Estimates, from a fitted model

# ML-estimated elastic constant C11 [GPa]; ML-estimated modulus of elasticity [GPa]
RbZnBr3 is 24.3 17.3
Ag0.95Sb0.05 (silver antimonide) is 128 81
K2BaFeV2O8 is 116 77
NiAs0.94Ge0.06 is 209 150
NaDyBr4 (sodium dysprosium bromide) is 32.4 19.4
Fe0.9Co0.1 intermetallic is 220 200
Si0.65Sn0.35 is 121 109
Ni3O (nickel oxide) is 257 173
GeCu is 148 123
Pd2S (palladium sulfide) is 178 93
EuSi is 108 90
InGa4P5 is 130 122
GaCo3 is 220 163
CsCuF3 (cesium copper fluoride) is 48.8 43.5
InZn intermetallic is 71 29.7
Sm2P9NiGe2 is 159 129
KLiWO4 (potassium lithium tungsten oxide) is 52 33.3
cubic CoB12 (cobalt boride) (Fm-3m) is 442 451
cubic Br4NiZn (F-43m) is 45.2 26.6
SmGe3Rh is 171 118
MnLaCo intermetallic is 90 53
LiNiF3 (lithium nickel fluoride) is 145 110
Y10Ir1.77Al2.23 intermetallic is 93 76
Ag0.05Pt0.95 intermetallic is 347 173
LuCo2PO2 is 294 211
Mg(AgS)2 is 101 61
rhombohedral Ba3Gd4O9 (barium gadolinium oxide) (R-3) is 178 129
K0.06Na0.94BrO3 is 55 41.3
K5IO6 is 76 54
Cs2SeBr6 is 19.3 18.1
TaTiMo intermetallic is 276 176
B0.5Al0.5As is 165 158